{"compound": "ZnPd3Sr3", "space_group": "C2/m", "system": "(001) slab", "method": "ML-r2SCAN", "r2SCAN-calculated carbon adsorption energy ΔE_C [eV]": 3.50}